Estimated by a model fitted to DFT

crystal; method; remark; interfacial work of separation [J/m2]
film of CrB(010) [Cmcm] on Al(100) [Fm3̄m]; ML-predicted r2SCAN+rVV10; -; 5.08
Fm-3m LuN(100) on F-43m AlAs(110); ML-predicted r2SCAN+rVV10; -; 0.79
film of NbIr₃(100) [Pm3̄m] on Ni(100) [Fm3̄m]; ML-predicted r2SCAN+rVV10; -; 5.38
film of Tl(0001) [P6₃/mmc] on CuAlTe₂(001) [I4̄2d]; ML-predicted r2SCAN+rVV10; this method failed a lab check: work of separation; 0.41
film of ZnGeAs₂(101) [I4̄2d] on AgScO₂(0001) [R3̄m]; ML-predicted r2SCAN+rVV10; -; 1.9
film of InGaO₃(0001) [P6₃/mmc] on BaMoO₄(001) [I4₁/a]; ML-predicted r2SCAN+rVV10; -; 0.54
film of ZrSe₂(0001) [P3̄m1] on SrTiN₂(001) [P4/nmm]; ML-predicted r2SCAN+rVV10; -; 0.71
Pbcn MgNb2O6(100) on R-3c Ga2O3(0001); ML-predicted r2SCAN+rVV10; -; 1.83
Im-3m K(100) on R-3m MoB2(10-14); ML-predicted r2SCAN+rVV10; -; 1.31
film of Zr₂Ni(101) [I4/mcm] on PtCoO₂(011̄2) [R3̄m]; ML-predicted r2SCAN+rVV10; -; 4.15
film of Sr₃GaN₃(0001) [P6₃/m] on ZnS(111)B [F4̄3m]; ML-predicted r2SCAN+rVV10; -; 1.39
film of La(100) [Fm3̄m] on Na₂Te(111) [Fm3̄m]; ML-predicted r2SCAN+rVV10; this method failed a lab check: work of separation; 0.51